Estimates for ideal, clean interfaces

I-42m Cu2HgGeS4(001) on Fm-3m MnSe(100) by surrogate r2SCAN+rVV10 -> work of separation per unit area 0.82 J m⁻²
In (110) (I4/mmm)/TiSi2 (111) (Fddd) by surrogate r2SCAN+rVV10 -> work of separation per unit area 1.31 J m⁻²
YB4 (001) (P4/mbm)/LuMg (100) (Pm-3m) by surrogate r2SCAN+rVV10 -> work of separation per unit area 5.52 J m⁻²
Cr2AlC (0001) (P63/mmc)/MnPt (001) (P4/mmm) by surrogate r2SCAN+rVV10 -> work of separation per unit area 5.1 J m⁻²
LiCl (100) (Fm-3m)/TaRuSb (110) (F-43m) by surrogate r2SCAN+rVV10 -> work of separation per unit area 0.61 J m⁻²
P42/mnm RuO2(101) on P63/mmc Be(10-10) by surrogate r2SCAN+rVV10 -> work of separation per unit area 3.93 J m⁻²
KBr (110) (Fm-3m)/HfSe3 (10-1) (P21/m) by surrogate r2SCAN+rVV10 -> work of separation per unit area 0.26 J m⁻²
LaTe (100) (Fm-3m)/YNiSb (100) (F-43m) by surrogate r2SCAN+rVV10 (remark: this method failed a lab check: work of separation) -> work of separation per unit area 1.85 J m⁻²
Mo2C (010) (Pbcn)/TbHg (111) (Pm-3m) by surrogate r2SCAN+rVV10 -> work of separation per unit area 3.67 J m⁻²
HoTe (100) (Fm-3m)/SrNb4O6 (001) (P4/mmm) by surrogate r2SCAN+rVV10 -> work of separation per unit area 1.67 J m⁻²
HfMo2 (100) (Fd-3m)/CaCN2 (01-12) (R-3m) by surrogate r2SCAN+rVV10 (remark: this method failed a lab check: work of separation) -> work of separation per unit area 1.52 J m⁻²
interface between K (110) and AlF3 (11−20) (rhombohedral trifluoride structure) by surrogate r2SCAN+rVV10 (remark: this method failed a lab check: a work of adhesion's change between two substrates) -> interface separation energy 0.58 J m⁻²